Output of a DFT surrogate for known or invented materials.

Sc2AuIn3 (I4_1/amd) was studied in ML-r2SCAN meta-GGA, where its elastic constant C33 equals 118 GPa.
Within ML-r2SCAN meta-GGA, La4Pd3Ni (Pmm2) is found to have an elastic constant C33 of 87 GPa.
Ni4Ta2C5 (C2/m) was studied in ML-r2SCAN meta-GGA, where its elastic constant C33 equals 429 GPa.
Y3Te2S2 (C2/m) was studied in ML-r2SCAN meta-GGA, where its elastic constant C33 equals 93 GPa.
K2MgSe2 (Ibam) was studied in ML-r2SCAN+rVV10, where its elastic constant C33 equals 51 GPa.
AgB4Al5 (P4/mmm) was studied in ML-r2SCAN meta-GGA, where its elastic constant C33 equals 229 GPa.
Within ML-r2SCAN meta-GGA, CaAgAlF6 (P-31c) is found to have an elastic constant C33 of 52 GPa.
YNb2Ir2 (I4/mmm) was studied in ML-r2SCAN meta-GGA, where its elastic constant C33 equals 253 GPa.
Within ML-r2SCAN meta-GGA, Ca3Mg9Ag2 (Immm) is found to have an elastic constant C33 of 61 GPa.
Within ML-r2SCAN meta-GGA, Ba2Al2Ge3 (C2/m) is found to have an elastic constant C33 of 80 GPa.
Within ML-r2SCAN+U, Ta3Se(VO4)6 (P2_1) is found to have an elastic constant C33 of 89 GPa.
Within ML-r2SCAN+rVV10, K2Pb3(SiO3)3F2 (P6_3/mmc) is found to have an elastic constant C33 of 67 GPa.
YZr7Sc2Co2 (Cm) was studied in ML-r2SCAN meta-GGA, where its elastic constant C33 equals 130 GPa.
Within ML-r2SCAN meta-GGA, Sc4AsGeTe2 (P2/m) is found to have an elastic constant C33 of 128 GPa.
Within ML-r2SCAN meta-GGA, Y2Ru3In (R-3m) is found to have an elastic constant C33 of 210 GPa.
Li2GaAlTe4 (I-4) was studied in ML-r2SCAN+rVV10, where its elastic constant C33 equals 42 GPa.
Co6Pd3B (P6_3/mmc) was studied in ML-r2SCAN meta-GGA, where its elastic constant C33 equals 301 GPa.
SrSnTeO6 (P312) was studied in ML-r2SCAN meta-GGA, where its elastic constant C33 equals 104 GPa.
Within ML-r2SCAN+rVV10, Zn7Cd4H4C4Cl18O6 (P1) is found to have an elastic constant C33 of 32 GPa.
MgBe3Ag2Bi2S8 (Pm) was studied in ML-r2SCAN meta-GGA, where its elastic constant C33 equals 91 GPa.
YMg2Ti3S8 (R-3m) was studied in ML-r2SCAN+rVV10, where its elastic constant C33 equals 128 GPa.
Within ML-r2SCAN meta-GGA, SrAu4Al (Cmmm) is found to have an elastic constant C33 of 158 GPa.
Within ML-r2SCAN meta-GGA, BaRh5P2 (Immm) is found to have an elastic constant C33 of 208 GPa.
ordered Sn0.5Ge0.5Se (P1) was studied in ML-r2SCAN+rVV10, where its elastic constant C33 equals 44 GPa.